Estimated by a model fitted to DFT

| compound | theory | remark | result |
|---|---|---|---|
| P63/mmc Hf(10-11) on Pmmn CuTe(001) | ML-predicted r2SCAN+rVV10 | - | separation work 2.07 J/m² |
| tetragonal BiOF(001)/cubic GaP(110) stack | ML-predicted r2SCAN+rVV10 | - | separation work 0.62 J/m² |
| delafossite PtCoO2(11-20)/hexagonal TaB2(0001) stack | ML-predicted r2SCAN+rVV10 | - | separation work 4.24 J/m² |
| C49 ZrSi2(010)/tetragonal Nb3Si2(110) stack | ML-predicted r2SCAN+rVV10 | - | separation work 4.19 J/m² |
| rhombohedral NaRhO2(10-14)/tetragonal ZnGa2Te4(100) stack | ML-predicted r2SCAN+rVV10 | - | separation work 0.5 J/m² |
| Sn(100) on Ta-ended TaN(10−11) (tungsten carbide structure) | ML-predicted r2SCAN+rVV10 | this method has passed no lab check, and failed one on pairs that react | ideal work of separation (W_sep) 2.99 J/m² |
| P63/mmc Nb2AlC(0001) on Fd-3m ZrW2(110) | ML-predicted r2SCAN+rVV10 | - | separation work 4.83 J/m² |
| hexagonal LaCu2(0001)/fcc Ag(111) stack | ML-predicted r2SCAN+rVV10 | - | separation work 2.17 J/m² |
| hexagonal MoTe2(0001)/rhombohedral AlF3(01-12) stack | ML-predicted r2SCAN+rVV10 | - | separation work 0.2 J/m² |
| zinc-blende ZnTe(100)/trigonal Rb2PtC2(10-10) stack | ML-predicted r2SCAN+rVV10 | - | separation work 0.35 J/m² |
| tetragonal TaP(101)/orthorhombic GeS(100) stack | ML-predicted r2SCAN+rVV10 | this method failed a lab check: work of separation | separation work 0.88 J/m² |
| Im-3m Fe(110) on I41/amd Sn(101) | ML-predicted r2SCAN+rVV10 | - | separation work 2.86 J/m² |
| D0a TaNi3(100)/β′-TaRu(101) stack | ML-predicted r2SCAN+rVV10 | - | separation work 5.1 J/m² |
| monoclinic Nb2Se3(10-1)/cubic RuGe(100) stack | ML-predicted r2SCAN+rVV10 | this method failed a lab check: work of separation | separation work 1.2 J/m² |
| P63/mmc Ru2B3(10-12) on Cmcm LaRh(010) | ML-predicted r2SCAN+rVV10 | - | separation work 2.97 J/m² |
| cubic SrMg(100)/antifluorite Ir2P(100) stack | ML-predicted r2SCAN+rVV10 | - | separation work 3.65 J/m² |
| Nb2C(01−12) (anti-CdI2 structure) with a Ti(0001) overlayer | ML-predicted r2SCAN+rVV10 | this method has passed no lab check, and failed one on pairs that react | ideal work of separation (W_sep) 4.07 J/m² |
| monoclinic HfS3(001)/monoclinic BaBiO3(010) stack | ML-predicted r2SCAN+rVV10 | - | separation work 0.55 J/m² |
| tetragonal Ir3Si(110)/orthorhombic TiP2S6(100) stack | ML-predicted r2SCAN+rVV10 | this method failed a lab check: work of separation | separation work 1.93 J/m² |
| hexagonal MgB2(10-11)/orthorhombic SnS(100) stack | ML-predicted r2SCAN+rVV10 | this method failed a lab check: work of separation | separation work 0.94 J/m² |
| orthorhombic Ag2SO4(001)/palmierite-type Ba3V2O8(0001) stack | ML-predicted r2SCAN+rVV10 | - | separation work 0.63 J/m² |
| CaF2(111) (fluorite structure) with a Cd(0001) overlayer | ML-predicted r2SCAN+rVV10 | this method failed a lab check: a work of adhesion's change between two substrates | ideal work of separation (W_sep) 0.33 J/m² |
| Fm-3m ErAs(100) on Cmcm Y3Ge4(001) | ML-predicted r2SCAN+rVV10 | - | separation work 1.29 J/m² |
| cubic ScS(100)/cubic LaS(100) stack | ML-predicted r2SCAN+rVV10 | - | separation work 0.66 J/m² |